## CdFr2Se2 [Pbcn]
ML-HSE06 results
predicted band gap: 2.33 eV

## ordered HfI1.5Cl1.5 [P-62m]
ML-r²SCAN results
predicted band gap: 0.26 eV

## Ra2HfO4 [Pbam], O migration by the vacancy mechanism, charge: -2, path: the easiest
ML-HSE06 on a learned potential's paths results
migration barrier: 0.38 eV

## AgK3P2O6F2 [Cmm2]
ML-HSE06 results
electronic permittivity: 2.28

## Bi(0001) on YTaO4(010) (M′-fergusonite structure)
ML-r2SCAN+rVV10 with HSE06 band edges results
electron barrier: 1.34 eV

## C14H22RhN4O10 [P-1]
ML-r2SCAN+rVV10 results
formation energy: -0.48 eV per atom

## GeRu3O8 [Immm]
ML-r²SCAN results
mean linear thermal expansion at 300 K: 4.6 ppm/K

## Mo2OSe3 [P3m1]
ML-r2SCAN and r2SCAN+rVV10 results
static dielectric constant: 13.1

## Si1−xSnx (x = 0.03125)/Si1−xGex (x = 0.0625) heterojunction, coherently strained to (001)-oriented Si
ML-HSE06 + spin-orbit coupling results
remark: this method failed a lab check
hole barrier from the first layer into the second: 0.07 eV

## β-AlGaO3/β-(InxGa1−x)2O3 (x = 0.125) heterojunction, coherently strained to (−201)-oriented β-Al0.75In0.5Ga0.75O3
an ML model of a dielectric-dependent hybrid + spin-orbit coupling results
remark: this method failed a lab check
hole barrier from the first layer into the second: -0.21 eV

## AsO2 [Pna21], interstitial O, in the growth that favours it most
ML-r2SCAN with HSE06 band edges results
remark: further charges may be stable
formation energy with Fermi level in mid gap: 2.57 eV

## AgSr2GeP [I4/mmm], neutral P vacancy, P-rich
ML-r²SCAN results
formation energy: 2.23 eV

## HfNi2Si2 contact on Si(110)
ML-r²SCAN results
interface energy: 1.26 J/m²

## Cu3Au(111)–TiS3 monolayer interface
ML-r2SCAN+rVV10 results
unrelaxed work of separation: 1.04 J/m²

## AgNa2KH4(1 1 -1) surface [C2/c]
ML-r²SCAN results
ionization energy: 3.71 eV

## InAs/In0.375Al0.625As0.9375P0.0625 on InP(001)
ML-HSE06 + spin-orbit coupling results
remark: this method failed a lab check
hole barrier from the first layer into the second: 0.43 eV

## Rh(111) on a Sc2O3(110) substrate
ML-r2SCAN+rVV10 with HSE06 band edges results
electron barrier: 2.66 eV

## Ti2ZrO6(1 1 1) surface [C2/m], from the bulk band edges
ML-HSE06 results
ionization energy: 8.08 eV

## AlAs1−xPx (x = 0.8125)/AlAs1−xPx (x = 0.4375) heterojunction, coherently strained to (001)-oriented In0.125Ga0.875P
ML-HSE06 + spin-orbit coupling results
remark: this method failed a lab check
hole barrier from the first layer into the second: -0.28 eV

## Rh(111) on a MgTiO3(10−14) substrate
ML-r2SCAN+rVV10 with HSE06 band edges results
electron barrier: 1.54 eV

## Pm5Ca4 [Pbam], Ca interstitial migration, path: the easiest
ML-r2SCAN on a learned potential's paths results
migration barrier: 0.20 eV

## Er4BiSb3 [Pm-3m]
ML-r²SCAN results
bulk modulus: 66 GPa

## bazirite (ZrBaSi3O9), neutral Ba vacancy, Ba-rich
ML-r²SCAN results
formation energy: 11.86 eV

## GaInFrHF8 [P-1]
ML-HSE06 results
predicted band gap: 7.12 eV